ML estimates for possibly hypothetical materials (not calculations).

ML-r²SCAN+rVV10 gives the wolframite-structured MgWO₄ (010)–Cu₃Au (111) interface (remark: this method failed a lab check) an interface separation energy of 0.6 J/m^2.
ML-r²SCAN+rVV10 gives the fluorite-structured NiSi₂ (110)–Re (0001) interface (remark: this method failed a lab check) an interface separation energy of 4.2 J/m^2.
ML-r²SCAN+rVV10 predicts that the lithium niobate-structured LiTaO₃ (10−10)–Bi (0001) interface (remark: this method failed a lab check) has an interface separation energy of 0.3 J/m^2.
ML-r²SCAN+rVV10 predicts that the BN (110) (zinc blende type)–Pd (001) interface (remark: this method failed a lab check) has an interface separation energy of 1.8 J/m^2.
ML-r²SCAN+rVV10 predicts that the CuAl2-structured Ta₂B (101)–CuPd (110) interface (remark: this method failed a lab check) has an interface separation energy of 4.4 J/m^2.
ML-r²SCAN+rVV10 predicts that the rock salt-structured TiN (001)–Al (111) interface (remark: this method failed a lab check) has an interface separation energy of 1.4 J/m^2.
ML-r²SCAN+rVV10 predicts that Pd(111) on HfC(001) (rock salt structure) (remark: this method failed a lab check) has an interface separation energy of 3.3 J/m^2.
ML-r²SCAN+rVV10 gives the anti-rutile-structured Ti₂N (101)–In (101) interface (remark: this method failed a lab check) an interface separation energy of 2.3 J/m^2.
ML-r²SCAN+rVV10 predicts that the δ-MoN-structured MoN (10−10)–Sr (111) interface (remark: this method failed a lab check) has an interface separation energy of 1.9 J/m^2.
ML-r²SCAN+rVV10 gives In(101) on BeAl2O4(101) (olivine structure) (remark: this method failed a lab check) an interface separation energy of 0.7 J/m^2.
ML-r²SCAN+rVV10 predicts that the C (0001) (graphite type)–Ni (001) interface (remark: this method failed a lab check) has an interface separation energy of 0.7 J/m^2.
ML-r²SCAN+rVV10 gives the Sr-terminated orthorhombic perovskite-structured SrHfO₃ (010)–Pb (111) interface (remark: this method failed a lab check) an interface separation energy of 0.5 J/m^2.
ML-r²SCAN+rVV10 gives Os(0001) on TiO2-ended SrTiO3(001) (cubic perovskite structure) (remark: this method failed a lab check) an interface separation energy of 1.8 J/m^2.
ML-r²SCAN+rVV10 predicts that the CrB-structured NbB (111)–Pt₃Sn (111) interface (remark: this method failed a lab check) has an interface separation energy of 3.8 J/m^2.
ML-r²SCAN+rVV10 predicts that Pd(001) on MoO2(010) (tugarinovite structure) (remark: this method failed a lab check) has an interface separation energy of 1.4 J/m^2.
ML-r²SCAN+rVV10 gives the CrB-structured TaB (101)–Sn (100) interface (remark: this method failed a lab check) an interface separation energy of 2.3 J/m^2.
ML-r²SCAN+rVV10 predicts that the zircon-structured YVO₄ (100)–CuAu (101) interface (remark: this method failed a lab check) has an interface separation energy of 0.6 J/m^2.
ML-r²SCAN+rVV10 predicts that Cu(001) on BeO(10−10) (wurtzite structure) (remark: this method failed a lab check) has an interface separation energy of 0.7 J/m^2.
ML-r²SCAN+rVV10 gives Bi(0001) on SiO2(0001) (quartz structure) (remark: this method failed a lab check) an interface separation energy of 0.2 J/m^2.
ML-r²SCAN+rVV10 predicts that Cd(0001) on SiO2(111) (α-cristobalite structure) (remark: this method failed a lab check) has an interface separation energy of 0.4 J/m^2.
ML-r²SCAN+rVV10 predicts that Ni(111) on BaF2(110) (fluorite structure) (remark: this method failed a lab check) has an interface separation energy of 0.5 J/m^2.
ML-r²SCAN+rVV10 predicts that Ag(111) on Ta2C(01−12) (anti-CdI2 structure) (remark: this method failed a lab check) has an interface separation energy of 2.6 J/m^2.
ML-r²SCAN+rVV10 gives the rock salt-structured NaCl (110)–W (110) interface (remark: this method failed a lab check) an interface separation energy of 0.6 J/m^2.
ML-r²SCAN+rVV10 gives the B-terminated aluminium diboride-structured ScB₂ (11−21)–Os (0001) interface (remark: this method failed a lab check) an interface separation energy of 5.0 J/m^2.
ML-r²SCAN+rVV10 gives Ir(001) on BeAl2O4(101) (olivine structure) (remark: this method failed a lab check) an interface separation energy of 1.7 J/m^2.
ML-r²SCAN+rVV10 gives the CuAl2-structured Ta₂Si (112)–Ru (0001) interface (remark: this method failed a lab check) an interface separation energy of 5.1 J/m^2.
ML-r²SCAN+rVV10 gives Bi(0001) on Hf-ended HfB2(0001) (aluminium diboride structure) (remark: this method failed a lab check) an interface separation energy of 1.7 J/m^2.
ML-r²SCAN+rVV10 gives the rock salt-structured MgO (110)–Sc (0001) interface (remark: this method failed a lab check) an interface separation energy of 2.5 J/m^2.
ML-r²SCAN+rVV10 gives the MoSi-terminated A15-structured Mo₃Si (001)–W (110) interface (remark: this method failed a lab check) an interface separation energy of 4.9 J/m^2.
ML-r²SCAN+rVV10 gives Au(111) on Ti2N(101) (anti-rutile structure) (remark: this method failed a lab check) an interface separation energy of 3.1 J/m^2.
ML-r²SCAN+rVV10 predicts that the TiO₂ (001) (anatase type)–AgMg (110) interface (remark: this method failed a lab check) has an interface separation energy of 1.4 J/m^2.
ML-r²SCAN+rVV10 predicts that Ta(110) on SrF2(110) (fluorite structure) (remark: this method failed a lab check) has an interface separation energy of 0.7 J/m^2.